ML-r2SCAN+rVV10 gives La2Bi2AsPb2S (P4mm) a plasma frequency of 4.41 eV.